Surrogate-model predictions

P63/mmc AuSn(0001) on P63mc MoN(10-11)
functional: ML-predicted r2SCAN+rVV10
work of separation: 2.08 J/m²

Pm-3m VTc(100) on Ccce AuSn4(010)
functional: ML-predicted r2SCAN+rVV10
work of separation: 3.4 J/m²

hexagonal cadmium (0001)/fluorite-type PtIn₂ (110) junction
functional: ML-predicted r2SCAN+rVV10
work of separation: 1.34 J/m²

Cu3Au-type NbIr₃ (100)/tetragonal Hf₂Ge (112) junction
functional: ML-predicted r2SCAN+rVV10
work of separation: 4.96 J/m²